Machine-learning estimates, not calculations

[ML-hybrid DFT (HSE06)] wurtzite zinc monoxide (#186), vacancy on the zinc sublattice complexed with a calcium substitutional on zinc (remark: shallow levels aren't counted): transition level below conduction band (-1/-2) = 1.33 eV